Rough figures, taken from calculations and perturbed at random

Compound; System; Functional; Remark; Result
gallium nitride GaN; C substituting for N next to Cd substituting for Ga (C_N–Cd_Ga); approximate HSE06 hybrid DFT; -; (1−/2−) double acceptor level below the conduction band 1.05 eV
α-Al2O3; C substituting for O next to Y substituting for Al (C_O–Y_Al); approximate HSE06 hybrid DFT; the host may rearrange around C_O–Y_Al(+2); (2+/1+) double donor level below the conduction band 5.56 eV